Throughout this document, values are a machine-learned model's estimates of what the named functional would produce, not calculations or measurements. Some random noise has been added.

The predicted segregation energy (final minus initial energy as the dopant leaves the semiconductor interior for the best interface site) for Sb on a host lattice site at the interface of Ni2Si on SiGe(110) (remark: an idealized interface), using surrogate r2SCAN, is about 0.1 eV.
The surrogate r2SCAN+rVV10 number for the relaxed film-substrate work of separation of an overlayer of Pt(001) on PtCoO2(01-12) (delafossite structure) with 11.6 atoms/nm² of N at the buried interface (remark: this method has passed no lab check, and failed one on pairs that react) is 0.69 J/m2.
As for interstitial Sc and Cl on the O sublattice in adjacent positions in the hexagonal La2O3 lattice, the binding energy (cost of moving the two defects far apart, all species neutral) with surrogate HSE06 comes out at about 0.3 eV.
We consider the Cu(111)/anti-CdI2-type Ta2C(01-12) boundary decorated with 10.3 atoms/nm² of Zr (remark: this method has passed no lab check, and failed one on pairs that react), for which the surrogate r2SCAN+rVV10 work of separation (relaxed, with the impurity staying on whichever surface gives the lower energy) is 3.5 J/m2.
Surrogate r2SCAN predicts the work of separation (relaxed separated slabs minus the joined interface, per unit area, with the impurity on its preferred side) for Pd(111) on MgAl2O4(001) (spinel structure) with B at 1/2 monolayer coverage between them (remark: not checked against measurements) to be about 0.5 J/m2.
Next is the centre in ZnTe resulting from the capture of interstitial Zr by the Te monovacancy (remark: all defects neutral), where surrogate HSE06 puts the defect-pair binding energy at 1.68 eV.
Note on a defect pair in SiGe with Al occupying one Si site next to one B atom in an interstitial position: pair binding energy (neutral charge states, negative if unbound) with surrogate HSE06 is 1.6 eV.
With the surrogate HSE06 functional, the pair stabilization energy (energy saved by combining two neutral defects into a neutral complex) for the Nb_Ge substitutional defect and the Ru-on-Ge substitution on neighbouring sites in germanium works out to 1.99 eV.
Within the surrogate r2SCAN approximation, the segregation energy (minimum dopant energy over interface sites minus its energy within the semiconductor) for Te substituting for Si at the Si(110) face beneath a layer of IrGa (remark: an idealized interface) takes the value -2.1 eV.
Next is the Sb(0001)/KMgF3(110) (cubic perovskite structure) junction incorporating an amount of Mn equivalent to 1.62 ML (remark: this method failed a lab check: a work of adhesion's change between two substrates), where surrogate r2SCAN+rVV10 puts the relaxed work of adhesion at 0.5 J/m2.
The pair binding energy obtained with surrogate HSE06 for a defect pair in monolayer MoSe2 with Zr at a site normally held by Mo next to an added Hf atom on top of the layer (remark: all defects neutral) is 1.43 eV.
The surrogate r2SCAN+rVV10 prediction for the interfacial work of separation (both surfaces relaxed, impurity retained by the one that binds it more strongly) of the Ru(0001)/MoO2(-101) (tugarinovite structure) boundary decorated with F at an areal density of 11.1 nm^-2 (remark: this method has passed no lab check, and failed one on pairs that react) is 1.4 J/m².
